Machine-learning estimates, not calculations

2H-WS2 [P63/mmc], Mo on W's site next to Ti on W's site by surrogate HSE (remark: shallow levels aren't counted) → transition level below conduction band (0/-1) 1.36 eV